Ca3Nd2Sn4 (No. 14)
functional: ML-r²SCAN+rVV10
bulk modulus B0: 49.8 GPa

SeSb4As3 (P-3m1), (0001) surface
functional: ML-DFT (r2SCAN)
electron work function: 4.47 eV